Rough figures, taken from calculations and perturbed at random.

The approximate r2SCAN+rVV10 with HSE06 band edges Ec(Si₃Ge) - Ec(SiSe₂) for P-4m2 Si3Ge(210) [diamond structure (310)] on Ibam SiSe2(110) is -0.11 eV.
Method: approximate r2SCAN+rVV10 with HSE06 band edges; property: Ec(La₂O₃) - Ec(HfSiO₄); structure: the trigonal La₂O₃ (0001)/HfSiO₄ (100) heterointerface; value: about -1.5 eV.
The approximate r2SCAN+rVV10 with HSE06 band edges Ec(NaErS₂) - Ec(SiO₂) for the NaErS₂ (101̄4)/SiO₂ (001) (P4₁2₁2) heterointerface (remark: 4f levels left out) is about -0.86 eV.
Applied to the CdO (100)/IrF₃ (101̄1) heterointerface, approximate r2SCAN+rVV10 with HSE06 band edges gives the Ec(CdO) - Ec(IrF₃) as -3.6 eV.
The entry for the trigonal La₂O₃ (0001)/SrAgP (0001) heterointerface records the approximate r2SCAN+rVV10 with HSE06 band edges Ec(La₂O₃) - Ec(SrAgP) as 0.0 eV.
System: the Sr₂TiO₄ (001)/SrCuAs (101̄0) heterointerface; functional: approximate r2SCAN+rVV10 with HSE06 band edges; Ec(Sr₂TiO₄) - Ec(SrCuAs): about 0.4 eV.
Our approximate r2SCAN+rVV10 with HSE06 band edges estimate of the Ec(AlGaN₂) - Ec(La₂Si₂O₇) for the AlGaN₂ (100) [wurtzite (11-20)]/La₂Si₂O₇ (011) heterointerface is about -1.52 eV.
Property: Ec(PbTiO₃) - Ec(MgB₄); system: the tetragonal PbTiO₃ (100)/MgB₄ (100) heterointerface; approximate r2SCAN+rVV10 with HSE06 band edges value: about -1.4 eV.
